Task: estimate the ML-r²SCAN result for CdY2Si2 (Amm2).
Answer: estimated band gap 0.00 eV

Task: estimate the ML-r²SCAN result for Ca3Zn3Sn2Rh4 (P4/mmm).
Answer: estimated band gap 0.00 eV

Task: estimate the ML-r²SCAN result for La24Y2Cu2Sn6Rh5 (P-6m2).
Answer: estimated band gap 0.00 eV

Q: What does ML-r²SCAN+rVV10 give for Pt4AgGe3Ni4 (R3)?
A: The estimated band gap is 0.00 eV.

Q: What does ML-r²SCAN give for Mn9Co2Y (P6/mmm)?
A: The estimated band gap is 0.00 eV.

Task: estimate the ML-r²SCAN result for Au9Si2O11N (P1).
Answer: estimated band gap 0.07 eV

Task: estimate the ML-r²SCAN result for ordered Cs0.5Rb0.5O3 (P212121).
Answer: estimated band gap 1.14 eV

Q: What does ML-r²SCAN+U give for U2HfMnMg2Sr2Ba4O18 (Immm)?
A: The estimated band gap is 2.01 eV.

Task: estimate the ML-r²SCAN result for Cr6FeMn5O12 (P4mm).
Answer: estimated band gap 0.33 eV

Q: What does ML-r²SCAN give for Sc3Ca2N4 (R-3m)?
A: The estimated band gap is 0.00 eV.

Task: estimate the ML-r²SCAN result for InTi2N (I-42m).
Answer: estimated band gap 0.00 eV

Task: estimate the ML-r²SCAN result for PtBaO3 (P63mc).
Answer: estimated band gap 2.43 eV

Task: estimate the ML-r²SCAN result for La3N4H3 (I4mm).
Answer: estimated band gap 1.08 eV

Q: What does ML-r²SCAN+rVV10 give for CdGeWS (Pc)?
A: The estimated band gap is 0.00 eV.

Task: estimate the ML-r²SCAN result for Hf8Zr7OsO32 (Cmm2).
Answer: estimated band gap 1.15 eV

Q: What does ML-r²SCAN+rVV10 give for Cu3La3Te8 (Pmmm)?
A: The estimated band gap is 0.00 eV.

Task: estimate the ML-r²SCANh result for WBe15S16 (I-43m).
Answer: estimated band gap 1.39 eV

Q: What does ML-r²SCAN give for Al4Pd2OsLa (R-3m)?
A: The estimated band gap is 0.00 eV.

Q: What does ML-r²SCAN give for TiNaNH (P4/mmm)?
A: The estimated band gap is 0.00 eV.

Task: estimate the ML-r²SCAN+rVV10 result for HgZnSi2As4 (P-421m).
Answer: estimated band gap 0.42 eV

Task: estimate the ML-r²SCAN+rVV10 result for Tc4YSi (Cmcm).
Answer: estimated band gap 0.00 eV

Q: What does ML-r²SCAN give for AlOF (R-3m)?
A: The estimated band gap is 6.16 eV.

Q: What does ML-r²SCAN give for Al2Mn5 (R-3m)?
A: The estimated band gap is 0.00 eV.

Task: estimate the ML-r²SCAN result for Ti2VAl (Cmcm).
Answer: estimated band gap 0.00 eV

Q: What does ML-r²SCAN give for Pd3Ir2CoGa6Ba3 (Pm)?
A: The estimated band gap is 0.00 eV.

Task: estimate the ML-r²SCAN result for Sn2Co6MgAs3P2 (P42/mcm).
Answer: estimated band gap 0.00 eV

Task: estimate the ML-GGA-PBEsol result for CrTa (R-3m).
Answer: estimated band gap 0.00 eV

Q: What does ML-r²SCAN give for Ca9Y6In5As25W5 (P42/m)?
A: The estimated band gap is 0.00 eV.

Q: What does ML-r²SCAN give for Al3Cu2PtZr2Sc (Cmc21)?
A: The estimated band gap is 0.00 eV.

Q: What does ML-r²SCAN give for VTiSb2 (I-4m2)?
A: The estimated band gap is 0.00 eV.

Q: What does ML-r²SCAN give for SnCuOsRh (F-43m)?
A: The estimated band gap is 0.00 eV.

Q: What does ML-r²SCAN give for Sr3MgO4 (I-42m)?
A: The estimated band gap is 3.08 eV.